{"formula": "Mg3In2P4", "sg": "C2/c", "xc": "ML-DFT-r2SCAN", "ε_inf": 9}
{"formula": "K2Er2B2TeO10", "sg": "P21/m", "xc": "ML-DFT-r2SCAN", "ε_inf": 3.1}
{"formula": "GdLuScH3O3", "sg": "Imm2", "xc": "ML-DFT-r2SCAN", "ion-clamped dielectric constant (r²SCAN)": 4.8}
{"formula": "gamma-Mg2GeO4", "xc": "ML-DFT-r2SCAN", "ε_inf": 3.2}
{"formula": "LiHS2O6F2", "sg": "C2/c", "xc": "ML-DFT-HSE06", "ε_inf": 2.1}
{"formula": "Ca(BrO3)2·H2O", "sg": "C2/c", "xc": "ML-DFT-r2SCAN", "ion-clamped dielectric constant (r²SCAN)": 2.8}
{"formula": "KEu2Cd4Si2P7", "sg": "C2/c", "xc": "ML-DFT-HSE06", "ε_inf": 9}
{"formula": "BaZn2(AsO4)2", "sg": "R-3", "xc": "ML-r²SCAN+U and HSE06", "ε_inf": 3.2}
{"formula": "RbGd(NH2)4", "sg": "C2/c", "xc": "ML-DFT-r2SCAN", "ε_inf": 2.9}
{"formula": "NbTcSb3Te3", "sg": "P-1", "xc": "ML-DFT-r2SCAN", "ion-clamped dielectric constant (r²SCAN)": 22}
{"formula": "ZnBeAlAsN4", "sg": "P21/c", "xc": "ML-DFT-r2SCAN", "ion-clamped dielectric constant (r²SCAN)": 4.8}
{"formula": "GdGaO3", "sg": "P63cm", "xc": "ML-DFT-r2SCAN", "ion-clamped dielectric constant (r²SCAN)": 4.0}
{"formula": "NiYTaO6", "sg": "P42nm", "xc": "ML-DFT-HSE06", "ε_inf": 6.3}
{"formula": "LiMnCrF6", "sg": "P-31c", "xc": "ML-HSE06, on the structure from r²SCAN+U", "ε_inf": 2.3}
{"formula": "Sr4TlReP6O23", "sg": "I23", "xc": "ML-DFT-r2SCAN", "ε_inf": 3.1}
{"formula": "Sn4TeO3", "sg": "Pm", "xc": "ML-r²SCAN and r²SCAN+rVV10", "ε_inf": 10}
{"formula": "NdScCl3", "sg": "C2/m", "xc": "ML-DFT-r2SCAN", "ion-clamped dielectric constant (r²SCAN)": 7.5}
{"formula": "C12H13NO6", "sg": "P-1", "xc": "ML-DFT-r2SCAN", "ε_inf": 2.9}
{"formula": "PdV3O8", "sg": "P-1", "xc": "ML-r²SCAN+U and HSE06", "ε_inf": 6.1}
{"formula": "FeTiO3", "sg": "P-1", "xc": "ML-DFT-HSE06", "ε_inf": 5.4}
{"formula": "AgAcS2", "sg": "C2/m", "xc": "ML-DFT-r2SCAN", "ion-clamped dielectric constant (r²SCAN)": 6.0}
{"formula": "BaSr11V24O72", "sg": "Pm", "xc": "ML-DFT-r2SCAN", "ε_inf": 3.6}
{"formula": "Cs2Mg3SnP4", "sg": "Cm", "xc": "ML-HSEsol", "ε_inf": 6.4}
{"formula": "Li2BeGeS4", "sg": "P21/m", "xc": "ML-r²SCAN and r²SCAN+rVV10", "ε_inf": 4.6}
{"formula": "In2Mg(CO3)2", "sg": "R-3m", "xc": "ML-DFT-r2SCAN", "ε_inf": 3.9}
{"formula": "LuF3", "sg": "P-3c1", "xc": "ML-DFT-HSE06", "ε_inf": 2.6}
{"formula": "ZnCoMoO6", "sg": "P312", "xc": "ML-DFT-HSE06", "ε_inf": 6.7}
{"formula": "C14H10CoN8O2", "sg": "P3", "xc": "ML-r²SCAN and r²SCAN+rVV10", "ε_inf": 3.0}
{"formula": "ZnSc4S7", "sg": "Pmn21", "xc": "ML-DFT-HSE06", "ε_inf": 6.8}
{"formula": "Mg2Si2AsP3", "sg": "C2", "xc": "ML-r²SCANh", "ε_inf": 7.7}
{"formula": "Ba8MnV3Co3SiO24", "sg": "C2/m", "xc": "ML-r²SCAN+U and HSE06", "ε_inf": 4.3}
{"formula": "TlVO3", "sg": "Fd-3m", "xc": "ML-r²SCANh", "ε_inf": 5.3}